# Surrogate-model predictions for materials that may not exist (not simulated directly)

formula; symmetry; case; theory; remark; result
ErPt2 on an AlP(110) substrate; -; -; ML-DFT (r2SCAN); -; interfacial energy γ 0.54 J/m2
Ba4Al2Si2O11; C2; neutral Al vacancy, Al-rich; ML-DFT (r2SCAN); -; defect formation enthalpy ΔHf 11.01 eV
MgS0.25Se0.625Te0.125–In0.4375Al0.1875Ga0.375As0.75Sb0.25 heterointerface, (001) orientation, at the in-plane lattice constant of InP; -; -; ML-HSE06+SOC; this method failed a lab check; VBM of the first layer relative to the second layer -1.66 eV
Y2GaAlO6; P2_1/c; -; ML-DFT (r2SCAN); without LO-TO splitting; maximum zone-center phonon frequency (no LO-TO splitting) 702 cm⁻¹
CaLa2YCo; P4/mmm; -; ML-DFT (r2SCAN); -; Drude plasma energy ħΩ_p 2.96 eV
ZnSeTe (6.25% Te)–InGaP (25% In) heterointerface, (001) orientation, at the in-plane lattice constant of GaAs; -; -; ML-HSE06+SOC; this method failed a lab check; VBM of the first layer relative to the second layer -0.34 eV
Cs3NiWCl2F9; C2; at 300 K; ML-r2SCAN+U; -; lattice thermal conductivity without isotope scattering 0.52 W m-1 K-1
Tl2UCl6; C2/m; -; ML-r2SCAN+U; -; conduction-band effective mass 12.9 mₑ
Li6Ga6Si3Bi2S23; P-1; -; ML-DFT (r2SCAN); -; hole effective mass 3.8 mₑ
YOI; Pmmn; -; ML-optB86b-vdW; -; formation energy -2.83 eV per atom
Cu2Al2TeS3; C2; Mg-on-Cu substitution, at the chemical potential limit most favorable to the defect; ML-r2SCAN with HSE06 band edges; further charges may be stable; midgap formation energy 0.76 eV
CsKAg6O4; Fddd; neutral vacant O site, oxygen-rich environment; ML-DFT (r2SCAN); -; defect formation enthalpy ΔHf 1.90 eV